Estimated by a model fitted to DFT

Calculations on MoP₂ (111) [Cmc2₁]/Au (100) [Fm-3m] with ML-r²SCAN+rVV10 yield a separation work of 2.22 J m⁻².
Calculations on La₁₀Si₈O₃ (10-10) [P6/mmm]/IrO₂ (101) [P4₂/mnm] with ML-r²SCAN+rVV10 yield a separation work of 3.58 J m⁻².
Calculations on ZrSi (210) covered by Cr (110) with ML-r²SCAN+rVV10 (remark: this method has passed no lab check, and failed one on pairs that react) yield an ideal work of separation (W_sep) of 3.41 J m⁻².
Calculations on YSi (010) covered by Ta (110) with ML-r²SCAN+rVV10 (remark: this method has passed no lab check, and failed one on pairs that react) yield an ideal work of separation (W_sep) of 2.45 J m⁻².
With ML-r²SCAN+rVV10, we obtain for Pt (100) [Fm-3m]/Ti₂GaN (0001) [P6₃/mmc] a separation work of 6.63 J m⁻².
With ML-r²SCAN+rVV10, we obtain for CdBr₂ (0001) [P6₃mc]/SrZrN₂ (10-14) [R-3m] a separation work of 0.47 J m⁻².
With ML-r²SCAN+rVV10, we obtain for Nb (100) [Im-3m]/Al (100) [Fm-3m] a separation work of 3.62 J m⁻².
Calculations on Rb₂PbCl₆ (111) [Fm-3m]/BaGeF₆ (11-20) [R-3m] with ML-r²SCAN+rVV10 yield a separation work of 0.32 J m⁻².